Formula & Symmetry & Functional & Energy of formation [eV per atom] \\
\hline
Fe5Ni10Pt12 & P2/m & ML-DFT-r2SCAN & -0.20 \\
BeSn2N2 & #19 & ML-r²SCAN+rVV10 & -0.35 \\
ScZr4F8 & R-3m & ML-DFT-r2SCAN & -3.12 \\
Y6Au5Sn & #65 & ML-DFT-r2SCAN & -0.88 \\